These calculated values have been blurred a little, so none is exact

Hf on In's site next to interstitial F in InGaZnO4 (P2/m) (an ordered alloy) was studied in approximate hybrid DFT (HSE06) (remark: Hf_In–F_i(+2) can rearrange into a lower defect; Hf_In–F_i can rearrange into a lower defect; F_i(+1) can rearrange into a lower defect; F_i can rearrange into a lower defect), where its complex binding energy (isolated defects minus complex) for (Hf(In)-Fᵢ)[+2] from Hf(In)[+1] + Fᵢ[+1] equals 0.32 eV.
A hafnium vacancy complexed with a titanium dopant on a hafnium site in polar orthorhombic HfO₂ (Pca2₁, no. 29) was studied in approximate hybrid DFT (HSE06) (remark: Ti_Hf–v_Hf(-5) may not be converged; Ti_Hf–v_Hf can rearrange into a lower defect; v_Hf(-4) may not be converged; v_Hf can rearrange into a lower defect), where its complex binding energy (isolated defects minus complex) for (Ti(Hf)-V(Hf))[−5] from Ti(Hf)[−1] + V(Hf)[−4] equals -0.73 eV.
Fluorine in an interstitial position complexed with a magnesium dopant on a silicon site in 4H-SiC (P6₃mc, no. 186) was studied in approximate hybrid DFT (HSE06), where its complex binding energy (isolated defects minus complex) for (Mg(Si)-Fᵢ)[−1] from Mg(Si)[−2] + Fᵢ[+1] equals 2.39 eV.
An aluminum vacancy complexed with a gallium dopant on an aluminum site in theta-Al₂O₃ (C2/m, no. 12) was studied in approximate hybrid DFT (HSE06) (remark: Ga_Al–v_Al(-3) may not be converged; v_Al(-3) may not be converged), where its complex binding energy (isolated defects minus complex) for Fermi level at the conduction band minimum equals 0.44 eV.
Within approximate hybrid DFT (HSE06), a germanium dopant on a zirconium site complexed with a gallium dopant on a zirconium site in monoclinic ZrO₂ (P2₁/c, no. 14) (remark: the host may rearrange around Ga_Zr–Ge_Zr(+2); the host may rearrange around Ga_Zr(+1)) is found to have a complex binding energy (isolated defects minus complex) for (Ga(Zr)-Ge(Zr))[+2] from Ga(Zr)[+1] + Ge(Zr)[+1] of 0.26 eV.